ML estimates (not calculations)

Within ML-r²SCAN+rVV10 with HSE06 band edges, the tetragonal MnO2(100)/rhombohedral LaAlO3(11-20) heterointerface is found to have a valence band discontinuity ΔE_v (positive if higher in the film) of 0.61 eV. Within ML-r²SCAN+rVV10, Im-3m W(110) on Cmc21 Zn2PN3(100) (remark: this method failed a lab check) is found to have a work of interfacial separation of 2.29 J m-2.